Output of a DFT surrogate for real and hypothetical materials (not first-principles results)

[ML-PBEsol] rhombohedral Cs6O6W (10-11) [R-3]: ionization energy = 2.0 eV
[ML-r2SCAN] amorphous Ta77Co13W10 (remark: a learned potential made the glass): density = 15.9 g/cm³
[ML-r²SCAN+rVV10 with HSE06 band edges] monoclinic Al2Cu2SeTe3 [C2], Cr(Al) defect (remark: further charges may be stable): transition level above valence band (+1/0) = 0.2 eV
[ML-r²SCAN with HSE06's shift] Ge0.29Sb0.27Te0.44 glass (remark: a learned potential made the glass; this method failed a lab check): predicted Tauc gap = 0.4 eV